Machine-learning estimates, not calculations

{"compound": "Pn-3m Cu2O(111) on Cmcm NaAlF4(010)", "method": "surrogate r²SCAN+rVV10", "work of separation [J/m²]": 0.42}
{"compound": "Fm-3m ScSe(100)/C2/c Bi2Se3O10(110) interface", "method": "surrogate r²SCAN+rVV10", "remark": "this method failed a lab check: work of separation", "work of separation [J/m²]": 1.15}
{"compound": "F-43m InAs(100) on I4/mmm Ba3In2O6(001)", "method": "surrogate r²SCAN+rVV10", "work of separation [J/m²]": 0.9}
{"compound": "Pm-3m YbIn(100)/P4/nmm HfSiS(001) interface", "method": "surrogate r²SCAN+rVV10", "work of separation [J/m²]": 1.37}
{"compound": "Pm-3m SrTiO3(110)/Imma Zn2SnO4(101) [spinel (111)] interface", "method": "surrogate r²SCAN+rVV10", "work of separation [J/m²]": 1.46}
{"compound": "P63/mmc AuSn(10-10) on Cmce Ga(100)", "method": "surrogate r²SCAN+rVV10", "work of separation [J/m²]": 1.13}
{"compound": "Ga(010) on NaCl(110) (rock salt structure)", "method": "surrogate r²SCAN+rVV10", "remark": "this method failed a lab check: a work of adhesion's change between two substrates", "work of separation [J/m²]": 0.33}
{"compound": "Im-3m Mo(111)/P-3m1 Rb2PtC2(10-10) interface", "method": "surrogate r²SCAN+rVV10", "remark": "this method failed a lab check: work of separation", "work of separation [J/m²]": 0.59}
{"compound": "P-3m1 Sb2Te(0001) on R-3 ZnGeO3(0001)", "method": "surrogate r²SCAN+rVV10", "remark": "this method failed a lab check: work of separation", "work of separation [J/m²]": 0.43}
{"compound": "P4/mmm FePt(001)/I4/mmm WSi2(001) interface", "method": "surrogate r²SCAN+rVV10", "work of separation [J/m²]": 4.43}
{"compound": "P21/m Pt6Si5(001)/Fm-3m PbS(111) interface", "method": "surrogate r²SCAN+rVV10", "remark": "this method failed a lab check: work of separation", "work of separation [J/m²]": 0.84}
{"compound": "P4/mmm TiAl(110)/Im-3m Cr(110) interface", "method": "surrogate r²SCAN+rVV10", "work of separation [J/m²]": 3.5}
{"compound": "Ti(0001) on NiSi(111) (MnP structure)", "method": "surrogate r²SCAN+rVV10", "remark": "this method has passed no lab check, and failed one on pairs that react", "work of separation [J/m²]": 4.61}
{"compound": "R-3m Bi2Te3(0001) on Fm-3m BaO(100)", "method": "surrogate r²SCAN+rVV10", "work of separation [J/m²]": 0.34}
{"compound": "Fm-3m NbN(100)/Fmmm Cs2P3(111) interface", "method": "surrogate r²SCAN+rVV10", "remark": "this method failed a lab check: work of separation", "work of separation [J/m²]": 0.67}
{"compound": "Pnma Ir2Si(001)/Im-3m K(100) interface", "method": "surrogate r²SCAN+rVV10", "work of separation [J/m²]": 1.46}
{"compound": "P63/mmc Co(0001)/F-43m ZnTe(111)A interface", "method": "surrogate r²SCAN+rVV10", "remark": "this method failed a lab check: work of separation", "work of separation [J/m²]": 1.49}
{"compound": "Pnnm CrB4(101)/Fm-3m LaN(100) interface", "method": "surrogate r²SCAN+rVV10", "remark": "this method failed a lab check: work of separation", "work of separation [J/m²]": 1.87}
{"compound": "C2/m Lu2Si2O7(110)/P4mm BaTiO3(100) interface", "method": "surrogate r²SCAN+rVV10", "work of separation [J/m²]": 1.55}
{"compound": "I41/amd TiO2(101)/I-43d Sc4C3(110) interface", "method": "surrogate r²SCAN+rVV10", "work of separation [J/m²]": 2.48}
{"compound": "Cmcm CrB(010)/Pm-3m CoAl(110) interface", "method": "surrogate r²SCAN+rVV10", "work of separation [J/m²]": 4.64}
{"compound": "Pm-3m Cu3Au(100) on Fm-3m HfB12(100)", "method": "surrogate r²SCAN+rVV10", "work of separation [J/m²]": 3.85}
{"compound": "Pm-3m TiTc(100)/F-43m ZnSe(100) interface", "method": "surrogate r²SCAN+rVV10", "remark": "this method failed a lab check: work of separation", "work of separation [J/m²]": 2.08}
{"compound": "F-43m CdTe(100)/P42/mnm CoF2(110) interface", "method": "surrogate r²SCAN+rVV10", "work of separation [J/m²]": 0.49}